{"formula": "SmLi3Al7", "sg": "R-3c", "xc": "ML-r²SCAN", "T_vis of a 10 nm film [%]": 13.7}
{"formula": "Ti2N(111) covered by Pt3Sn(111)", "xc": "ML-r²SCAN+rVV10", "remark": "this method failed a lab check", "work of adhesion (capped at twice the metal surface energy) [J/m²]": 3.30}
{"formula": "AgCu(SeO4)2", "sg": "P-1", "case": "at a temperature of 300 K", "xc": "ML-r²SCAN", "lattice contribution to the thermal conductivity with 100 nm grains [W m⁻¹ K⁻¹]": 2.26}
{"formula": "Zr6Ni23", "sg": "Fm-3m", "xc": "ML-r²SCAN", "energy by which FM order is favored over the best competing order [meV per magnetic atom]": 3}
{"formula": "Sr2OSe", "sg": "Cmc21", "xc": "ML-r²SCAN+rVV10", "E(VB) − E(VB−1) [eV]": 0.045}
{"formula": "PdPt7", "sg": "Fm-3m", "xc": "ML-r²SCAN", "incompressibility K [GPa]": 255}
{"formula": "MgGa2I8", "sg": "C2/m", "xc": "ML-r²SCAN+SOC", "r2SCAN gap with SOC [eV]": 2.02}
{"formula": "RaCaSi3GeC3", "sg": "P-1", "xc": "ML-r²SCAN", "electron density-of-states effective mass [m_e]": 0.86}
{"formula": "In0.5625Ga0.4375As/InP, coherently strained to (001)-oriented GaSb", "xc": "ML-HSE06+SOC", "estimated E_g(InP) [eV]": 0.91}
{"formula": "C12H8AtN3", "sg": "P-1", "xc": "ML-r²SCAN+rVV10 shifted to the HSE06 gap", "estimated optical absorption onset relative to E_g [eV]": 0.071}
{"formula": "PtGe2S6", "sg": "C2", "xc": "ML-r²SCAN+rVV10", "Young's modulus E [GPa]": 48.7}
{"formula": "Pd9AuAl2", "sg": "P4/mmm", "xc": "ML-r²SCAN", "Young's modulus E [GPa]": 121}
{"formula": "Rb2Au3Sb4", "sg": "C2/m", "xc": "ML-r²SCAN", "energy of the lowest plasmon mode [eV]": 10.4}
{"formula": "S7Hf16N16C12", "sg": "R3m", "xc": "ML-r²SCAN", "cohesive energy [eV atom⁻¹]": 7.00}
{"formula": "Li2SrSiS4", "sg": "I-42m", "xc": "ML-r²SCAN+rVV10 shifted to the HSE06 gap", "linear absorption coefficient (direct transitions, 589 nm) [per μm]": 0.0}
{"formula": "MgZn2O3", "sg": "P-3m1", "xc": "ML-r²SCAN", "incompressibility K [GPa]": 186}